Compound & Space group & System & Functional & Change in net magnetic moment [μB] \\
\hline
Bi4O2(SO4)S3 & P-1 & neutral S vacancy, S-rich & ML-r2SCAN & -0.01 \\